Surrogate-model predictions

formula & functional & remark & result \\
\hline
lanthanum yttrium oxide (100)/silver oxide (110) & ML-predicted r²SCAN+rVV10 & - & ideal work of separation (W$_{sep}$) 1.36 J/m² \\
Cmc21 WP2(010) on Fm-3m Rh(110) & ML-predicted r²SCAN+rVV10 & - & ideal work of separation (W$_{sep}$) 4.05 J/m² \\
beryllium (0001)/RbLuSe$_{2}$ (0001) & ML-predicted r²SCAN+rVV10 & this method failed a lab check: work of separation & ideal work of separation (W$_{sep}$) 0.48 J/m² \\
NdPt$_{2}$ (110)/BaB$_{2}$Se$_{6}$ (001) & ML-predicted r²SCAN+rVV10 & this method failed a lab check: work of separation & ideal work of separation (W$_{sep}$) 1.53 J/m² \\
Tl(0001) on BeAl2O4(100) (olivine structure) & ML-predicted r²SCAN+rVV10 & this method failed a lab check: a work of adhesion's change between two substrates & separation work 0.89 J/m² \\
Pm-3m YMg(100) on Pnma IrSi(011) & ML-predicted r²SCAN+rVV10 & - & ideal work of separation (W$_{sep}$) 3.49 J/m² \\
ScPtSb (110)/magnesium fluoride (110) & ML-predicted r²SCAN+rVV10 & - & ideal work of separation (W$_{sep}$) 1.16 J/m² \\
I41md TaAs(001) on Cmcm CaAg(010) & ML-predicted r²SCAN+rVV10 & - & ideal work of separation (W$_{sep}$) 2.03 J/m² \\